A fitted model's guesses for materials that may not exist (not simulated directly).

[ML-DFT (r2SCAN)] magnesium tungsten oxide (C2/c): static dielectric constant = 12
[ML-hybrid DFT (HSE06)] Li2GeSe2S (Cmc21): electronic permittivity = 4.8
[ML-r2SCAN+rVV10] Cs1 Se1 Tb1 Te1 (R3m), neutral Se-site vacancy, Se-rich conditions: formation energy = 5.0 eV
[ML-DFT (r2SCAN)] Au2 Co2 La1 N6 Pm1 (P21) (remark: without LO-TO splitting): highest zone-center phonon frequency = 940 cm-1
[ML-r2SCAN+rVV10] Cu2 S2 Se2 Si1 Zn1 (C2), at a temperature of 300 K: isotopically pure lattice thermal conductivity = 6 W/(m K)
[ML-hybrid DFT (HSE06)] As1 Cd1 K4 P1 (R-3), (10-17)-oriented surface, from the bulk band edges: ionization energy = 2.7 eV
[ML-DFT (r2SCAN)] Ru6 Si1 Sn1 (Pmma), neutral Si-site vacancy, Si-rich conditions: formation energy = 2.9 eV
[ML-DFT (r2SCAN)] As2 Ca2 Nb4 O19 V1 (C2/c), (11-2)-oriented surface: ionization energy = 5.4 eV
[ML-DFT (r2SCAN)] amorphous Sb18Ba23Se41Te18 (remark: a learned potential made the glass): static dielectric constant = 23
[ML-HSE06 + spin-orbit coupling] Ga0.6875In0.3125As/GaSb0.375As0.625 heterojunction, (110) orientation, at the in-plane lattice constant of In0.625Al0.375P (remark: this method failed a lab check): hole barrier from the first layer into the second = -0.4 eV
[ML-r2SCAN+rVV10] orthorhombic RuP2(101)/hexagonal ZnO(10-10) junction (remark: this method failed a lab check): work of separation = 1.7 J/m²
[ML-r2SCAN with HSE06 band edges] Al2 As2 Ga2 O9 (Pbam), substitutional Si on the As site, at the allowed chemical potentials that minimize its formation energy (remark: further charges may be stable): formation energy with Fermi level in mid gap = 2.2 eV
[ML-r2SCAN+rVV10] two-layer CuDyGaS4 (remark: this method failed a lab check): work of separation = 0.34 J/m²
[ML-r2SCAN+rVV10] ZrNCl monolayer on a Zn(10-10) electrode: unrelaxed work of separation = 0.3 J/m²
[ML-hybrid DFT (HSE06)] Ca4 Ga5 O20 Zn6 (P1): predicted band gap = 2.0 eV
[ML-DFT (r2SCAN)] Ir2 Mo1 Nb1 (I4/mmm), (110)-oriented surface: work function = 4.4 eV